In place of calculations or measurements, all entries below give a machine-learned model's estimate of what the named method would yield. Some random noise has been added.

The complex binding energy (positive means attraction) for neutral pair from neutral constituents obtained with ML-estimated hybrid DFT (HSE06) for Ta in an interstitial position next to Ag in an interstitial position in cubic TeZn is 0.3 eV.
Within the ML-estimated hybrid DFT (HSE06) approximation, the pair binding energy (neutral pair from neutral constituents, positive means attraction) for interstitial Mo next to interstitial Ru in HfSiO4 (I41/amd) takes the value 1.41 eV.
For S_O-C_O in antiferrodistortive SrTiO₃, we find the ML-estimated hybrid DFT (HSE06) E_bind (energy cost of separating the pair) for neutral pair from neutral constituents to be about 1.2 eV.
The ML-estimated hybrid DFT (HSE06) value of the E_bind (neutral pair from neutral constituents, isolated defects minus complex) for Se on O's site next to Ti on Ga's site in β-Ga2O3 (C2/m) is -0.9 eV.
For a system consisting of P occupying one Mo site directly beside an extra Cu atom on the monolayer in single-layer MoTe₂, the ML-estimated hybrid DFT (HSE06) neutral-pair binding energy is 2.80 eV.
According to ML-estimated hybrid DFT (HSE06), the binding energy for neutral pair from neutral constituents (energy released on pairing) for $\mathrm{V_{Y}}$–$\mathrm{S_{i}}$ in cubic yttria (Ia$\bar{3}$) equals about 5.8 eV.
With exchange and correlation described by ML-estimated hybrid DFT (HSE06), the pair stabilization energy (energy saved by combining two neutral defects into a neutral complex) for As occupying one S site with a vacant S site as its nearest neighbour in single-layer WS₂ is 0.81 eV.
For a system consisting of the complex formed by a Cd vacancy and interstitial N in zinc-blende CdTe, the ML-estimated hybrid DFT (HSE06) pair binding energy for neutral pair from neutral constituents (energy cost of separating the pair) is 1.3 eV.
We report the ML-estimated hybrid DFT (HSE06) binding energy (positive if they attract) (between neutral defects) for Pd_{Mo}-N_{S} in molybdenite (MoS₂) (No. 194) as 0.6 eV.
